* HfPt4 (P2_13, no. 198): ML-r²SCAN atomisation energy per atom including spin-orbit effects 6.21 eV atom⁻¹
* Ag3Bi3InS8 (R-3m, no. 166): ML-r²SCAN atomisation energy per atom including spin-orbit effects 2.95 eV atom⁻¹
* Sc3Ni2PdSn3 (P-62m): ML-r²SCAN atomisation energy per atom including spin-orbit effects 4.54 eV atom⁻¹
* NiAuGa3 (C2/m, no. 12): ML-r²SCAN atomisation energy per atom including spin-orbit effects 3.49 eV atom⁻¹
* CaPtBi (Pnma, no. 62): ML-r²SCAN atomisation energy per atom including spin-orbit effects 3.84 eV atom⁻¹
* SrCa11 (P4/mmm, no. 123): ML-r²SCAN atomisation energy per atom including spin-orbit effects 2.11 eV atom⁻¹
* Sr2Sn (P63/mmc): ML-r²SCAN atomisation energy per atom including spin-orbit effects 2.90 eV atom⁻¹
* Zr2RuO6 (R3m, no. 160): ML-r²SCAN atomisation energy per atom including spin-orbit effects 6.56 eV atom⁻¹